Rough figures, taken from calculations and perturbed at random

compound & space group & system & method & remark & result \\
\hline
alpha-Al₂O₃ & R3̄c & Zr dopant on an Al site adjacent to a C dopant on an Al site & approximate HSE & C_Al–Zr_Al(-3) has rearranged away from the named sites; the host may rearrange around C_Al–Zr_Al(-3); the host may rearrange around C_Al(-3) & binding energy (positive if they attract) (C_Al(-3) + Zr_Al(0) → C_Al–Zr_Al(-3)) 2.87 eV \\
GaAs & - & Li interstitial adjacent to a C dopant on an As site & approximate HSE & - & binding energy (positive if they attract) (Fermi level at mid-gap) 0.15 eV \\
AlN & - & Mg dopant on an Al site adjacent to a Be dopant on an Al site & approximate HSE & - & binding energy (positive if they attract) (Fermi level at the valence band's top) 0.16 eV \\
Si & - & Li interstitial adjacent to a substitutional Ge atom & approximate HSE & - & binding energy (positive if they attract) (Fermi level at the conduction band's bottom) -0.19 eV \\
zinc-blende SiGe & F-43m & P on Ge's site next to a vacancy of Si, an ordered alloy & approximate HSE & - & binding energy (positive if they attract) (Fermi level at the valence band's top) 0.77 eV \\
2H-MoS₂ & - & Se dopant on a S site adjacent to a P dopant on a S site & approximate HSE & P_S–Se_S(-1) has its parts in two layers & binding energy (positive if they attract) (between neutral defects) -0.3 eV \\
monoclinic ZrO2 & P21/c & Si on Zr's site next to a vacancy of O & approximate HSE & - & binding energy (positive if they attract) (Si_Zr(0) + v_O(+2) → Si_Zr–v_O(+2)) 1.39 eV \\
GaP & - & Ga-site vacancy adjacent to a N dopant on a P site & approximate HSE & N_P–v_Ga can rearrange into a lower defect; v_Ga can rearrange into a lower defect & binding energy (positive if they attract) (Fermi level at mid-gap) 0.98 eV \\
hexagonal GeO₂ & - & Si dopant on a Ge site adjacent to an Al dopant on a Ge site & approximate HSE & - & binding energy (positive if they attract) (between neutral defects) -0.01 eV \\
ferroelectric orthorhombic HfO₂ & - & N dopant on an O site adjacent to a F dopant on an O site & approximate HSE & - & binding energy (positive if they attract) (F_O(+1) + N_O(0) → F_O–N_O(+1)) 0.16 eV \\
beta-Ga₂O₃ & - & Li dopant on a Ga site adjacent to a Fe dopant on a Ga site & approximate HSE & - & binding energy (positive if they attract) (Fe_Ga(0) + Li_Ga(-2) → Fe_Ga–Li_Ga(-2)) 0.19 eV \\
GaN & - & S dopant on a N site adjacent to a Ca dopant on a Ga site & approximate HSE & - & binding energy (positive if they attract) (Ca_Ga(0) + S_N(+1) → Ca_Ga–S_N(+1)) -0.12 eV \\
tetragonal SrTiO3 & I4/mcm & Mg on Ti's site next to Na on Sr's site & approximate HSE & sensitive to the host's soft mode; the perfect host can distort, which the reference lacks; the host may rearrange around Mg_Ti–Na_Sr(0); the host may rearrange around Mg_Ti(0) & binding energy (positive if they attract) (Fermi level at the host's own trapped hole's level) 0.22 eV \\
rhombohedral AlLaO₃ & R3̄c & La-site vacancy adjacent to a F dopant on an O site & approximate HSE & - & binding energy (positive if they attract) (F_O(+1) + v_La(-1) → F_O–v_La(0)) 0.16 eV \\
HfSiO₄ & I4₁/amd & antisite Si on the Hf sublattice adjacent to a B dopant on a Si site & approximate HSE & - & binding energy (positive if they attract) (between neutral defects) 1.34 eV \\
α-quartz SiO₂ & - & Ga dopant on a Si site adjacent to a C dopant on an O site & approximate HSE & C_O–Ga_Si can rearrange into a lower defect & binding energy (positive if they attract) (C_O(0) + Ga_Si(-1) → C_O–Ga_Si(-1)) -0.33 eV \\
cuprite (Cu₂O) & - & Zn dopant on a Cu site adjacent to a Mg dopant on a Cu site & approximate HSE & the host may rearrange around Mg_Cu–Zn_Cu(0) & binding energy (positive if they attract) (between neutral defects) 1.52 eV \\
h-BN & - & B-site vacancy adjacent to a Mg dopant on a B site & approximate HSE & Mg_B–v_B(-4) may not be converged; Mg_B–v_B can rearrange into a lower defect; v_B(-3) may not be converged; v_B can rearrange into a lower defect & binding energy (positive if they attract) (Fermi level at the conduction band's bottom) 0.03 eV \\
4H-SiC & P63mc & P on C's site next to Si on C's site & approximate HSE & - & binding energy (positive if they attract) (Fermi level at the valence band's top) -0.42 eV \\
cubic BAs & F-43m & C on As's site next to Si on As's site & approximate HSE & - & binding energy (positive if they attract) (Fermi level at the conduction band's bottom) -0.2 eV \\
ZnGaInO₄ & P2/m & Mg dopant on a Zn site adjacent to a Hf dopant on an In site, ordered mixed crystal & approximate HSE & - & binding energy (positive if they attract) (Hf_In(+1) + Mg_Zn(0) → Hf_In–Mg_Zn(+1)) -0.2 eV \\
ZrHfO₄ & Pc & Ti dopant on a Hf site adjacent to a Mg dopant on a Hf site, ordered mixed crystal & approximate HSE & the host may rearrange around Mg_Hf–Ti_Hf(+2); the host may rearrange around Mg_Hf(+1); a lower state of Mg_Hf(+1) may be missing; the host may rearrange around Ti_Hf(+2) & binding energy (positive if they attract) (Fermi level at the host's own trapped hole's level) -0.06 eV \\
zinc-blende InP & F-43m & vacancy of In next to a vacancy of P & approximate HSE & v_In can rearrange into a lower defect & binding energy (positive if they attract) (v_In(-1) + v_P(+1) → v_In–v_P(0)) 2.34 eV \\
rutile SnO₂ & - & Sn-site vacancy adjacent to a Sb dopant on a Sn site & approximate HSE & Sb_Sn–v_Sn(+1) can rearrange into a lower defect; the host may rearrange around Sb_Sn–v_Sn(+1); Sb_Sn–v_Sn can rearrange into a lower defect; v_Sn(0) can rearrange into a lower defect; the host may rearrange around v_Sn(0); v_Sn can rearrange into a lower defect & binding energy (positive if they attract) (Sb_Sn(+1) + v_Sn(0) → Sb_Sn–v_Sn(+1)) 0.84 eV \\